ML estimates for known or invented materials (not first-principles results).

With ML-r²SCAN+rVV10, we obtain for Rb2Te5 in No. 19 an average electron effective mass of 0.55 m₀.

With ML-DFT-r2SCAN, we obtain for La2Pr2S5Te5Ti2 in No. 14 an average electron effective mass of 1.62 m₀.

Calculations on Br6Cs2HgNp in No. 146 with ML-r²SCAN+rVV10 yield an average electron effective mass of 18.0 m₀.

With ML-DFT-r2SCAN, we obtain for LiNb3O8 in No. 14 an average electron effective mass of 3.7 m₀.

Calculations on As4H4K2Ni3O12 in No. 166 with ML-r²SCAN+U yield an average electron effective mass of 3.7 m₀.

With ML-DFT-r2SCAN, we obtain for F4KSb in No. 14 an average electron effective mass of 1.69 m₀.

Calculations on Rb2Se2O5 in P1 with ML-DFT-r2SCAN yield an average electron effective mass of 2.56 m₀.

With ML-r²SCAN+rVV10, we obtain for Cs2In3Tc2H4Cl21 in P-1 an average electron effective mass of 19.0 m₀.